Output of a DFT surrogate for known or invented materials (not first-principles results).

formula	symmetry	system	method	remark	result
In0.125Al0.125Ga0.75N/GaN on ZnO(0001)	-	-	ML-HSE06+SOC	this method failed a lab check	electron barrier from the first layer into the second 0.16 eV
CdZnTe2	I-42d	Na on Cd's site, in the growth that favours it most	ML-r2SCAN+rVV10 with HSE06 band edges	further charges may be stable	formation energy with Fermi level in mid gap 0.36 eV
Ca3AlSb3	Cmce	Al and Ca on each other's sites, charge: 0	ML-r2SCAN+rVV10	-	energy to exchange two nearby atoms 2.51 eV
glassy Si-Y-Mg-O-N (cation ratio Si:Y:Mg = 65:24:11, N/(N+O) = 0.36)	-	-	ML-HSE06	a learned potential made the glass	estimated gap with tail states 4.47 eV
cubic rubidium hexachlorotellurate (100)/trigonal lanthanum oxide (0001) interface, coincidence cell 2	-	-	ML-r2SCAN+rVV10 with HSE06 band edges	-	valence offset (film less substrate) -0.15 eV
MgCd3O4	No. 215	at 300 K	ML-r2SCAN	-	isotopically pure lattice thermal conductivity 11.5 W/(m K)
Na3Np2Sc2U2Cu3S12	No. 2	-	ML-r2SCAN	without LO-TO splitting	highest zone-center phonon 323 cm⁻¹
Fm-3m Pd(110) on P42/mnm MgSb2O6(001)	-	-	ML-r2SCAN+rVV10 with HSE06 band edges	this method failed a lab check	electron barrier 1.14 eV